# Output of a DFT surrogate for possibly hypothetical materials (not calculations)

gallium orthoborate(110) surface in C2/c | ML-r2SCAN | surface energy 0.84 J/m2
Zr₄PtBi₂ in I4/mcm, Bi/Zr site exchange, charge: 0 | ML-r2SCAN | defect formation energy E_form of a closely spaced antisite pair 3.08 eV